Crystal	Symmetry	Theory	Real part of the dielectric function at 633 nm
Y3Ti2Ir3Ga	Amm2	ML-r2SCAN	2.2
Y₃InTe	No. 1	ML-r2SCAN	1.0
Pt₂Mg	No. 139	ML-r2SCAN	-9.1
BiTi₂O₂	No. 139	ML-r2SCAN	6.6
La₃NiRh₈	No. 166	ML-r2SCAN	-9.7
CeNi₂Ge₂	No. 139	ML-r2SCAN	-0.3
Ba2Pt	P42/mnm	ML-r2SCAN	-4.8
CaY6Te8	Fm-3m	ML-r2SCAN+rVV10	3.2
Ba2PdBi3	Pmm2	ML-r2SCAN	3.9
Sr₂Rh₄CuSn₃	No. 115	ML-r2SCAN	-4.2
Sc₆GeS₂	No. 164	ML-r2SCAN	-0.4
SnV₄S₈	No. 12	ML-r2SCAN+rVV10	8.6